Estimated by a model fitted to DFT

Mo (110)/cubic perovskite-type KTaO3 (110) interface; estimated r2SCAN+rVV10 (remark: this method failed a lab check: a work of adhesion's change between two substrates); work of separation: 1.59 J/m²
tetragonal FeNi (001)/cubic LaRu2 (100); estimated r2SCAN+rVV10; work of separation: 3.68 J/m²
tetragonal NbRu (101)/tetragonal Ba2ZrO4 (001); estimated r2SCAN+rVV10 (remark: this method failed a lab check: work of separation); work of separation: 1.62 J/m²
orthorhombic IrGe (101)/cubic GeTe (110); estimated r2SCAN+rVV10 (remark: this method failed a lab check: work of separation); work of separation: 1.66 J/m²
Fm-3m DyH2(111) on Fm-3m CaO(100); estimated r2SCAN+rVV10 (remark: this method failed a lab check: work of separation); work of separation: 0.56 J/m²
monoclinic Pt3Si (110)/orthorhombic SrSn (001); estimated r2SCAN+rVV10; work of separation: 2.14 J/m²
Im-3m Li(100) on R-3m AgScO2(11-20); estimated r2SCAN+rVV10 (remark: this method failed a lab check: work of separation); work of separation: 1.72 J/m²
monoclinic NbTe2 (10-1)/tetragonal Pt2Si (101); estimated r2SCAN+rVV10; work of separation: 1 J/m²
trigonal PtSe2 (0001)/tetragonal Sn (110); estimated r2SCAN+rVV10; work of separation: 0.53 J/m²
orthorhombic YGe (001)/trigonal Ti3O (0001); estimated r2SCAN+rVV10; work of separation: 2.69 J/m²
cubic V (110)/cubic Th (111); estimated r2SCAN+rVV10; work of separation: 3.13 J/m²
orthorhombic YGe (010)/tetragonal Sn (100); estimated r2SCAN+rVV10; work of separation: 1.58 J/m²
cubic NiAl (110)/trigonal Ba5Ta4O15 (0001); estimated r2SCAN+rVV10 (remark: this method failed a lab check: work of separation); work of separation: 0.4 J/m²
orthorhombic Sc2Te3 (001)/orthorhombic BiInO3 (010); estimated r2SCAN+rVV10; work of separation: 1.35 J/m²
orthorhombic AuSn4 (010)/hexagonal Pt2Si3 (0001); estimated r2SCAN+rVV10; work of separation: 1.62 J/m²
F-43m SiC(111)A on R-3m B6P(0001); estimated r2SCAN+rVV10; work of separation: 4.49 J/m²
rhombohedral NiCl2 (0001)/cubic InSb (111)A; estimated r2SCAN+rVV10; work of separation: 0.28 J/m²
cubic HfW2 (110)/cubic NbRh3 (110); estimated r2SCAN+rVV10; work of separation: 6.15 J/m²
Fm-3m TiN(100) on I4/mmm Sr4P2O(110); estimated r2SCAN+rVV10 (remark: this method failed a lab check: work of separation); work of separation: 0.5 J/m²
I4/mcm Fe2B(001) on P4/mmm PdHg(101); estimated r2SCAN+rVV10; work of separation: 2.84 J/m²
RuAl (110)/GeO2 (0001) (quartz type) interface; estimated r2SCAN+rVV10 (remark: this method failed a lab check: a work of adhesion's change between two substrates); work of separation: 0.56 J/m²
I-42d AgGaSe2(101) on Fm-3m Li2Te(110); estimated r2SCAN+rVV10; work of separation: 0.59 J/m²
P42/mnm ZnF2(100) on Fm-3m YN(100); estimated r2SCAN+rVV10; work of separation: 0.82 J/m²
P21/c Co2Al9(101) on P63/mmc Ti2GaC(0001); estimated r2SCAN+rVV10; work of separation: 4.17 J/m²
orthorhombic Sr2Si (100)/rhombohedral Ga2O3 (01-12); estimated r2SCAN+rVV10; work of separation: 1.82 J/m²
rhombohedral KLaS2 (10-14)/cubic SnF3 (100); estimated r2SCAN+rVV10; work of separation: 0.61 J/m²
cubic InP (110)/tetragonal CdSnP2 (101); estimated r2SCAN+rVV10; work of separation: 1.06 J/m²
monoclinic AlNbO4 (001)/tetragonal Sm2O2Te (101); estimated r2SCAN+rVV10; work of separation: 0.85 J/m²
Ce (111)/Si-terminated 312 MAX-type Ti3SiC2 (0001) interface; estimated r2SCAN+rVV10 (remark: this method has passed no lab check, and failed one on pairs that react); work of separation: 3.34 J/m²
hexagonal AuSn (10-10)/monoclinic Ni3Sn4 (100); estimated r2SCAN+rVV10; work of separation: 1.98 J/m²
cubic MgIn2S4 (100)/cubic LaN (100); estimated r2SCAN+rVV10; work of separation: 0.76 J/m²
orthorhombic V3B4 (001)/cubic ZrIr3 (110); estimated r2SCAN+rVV10; work of separation: 5.32 J/m²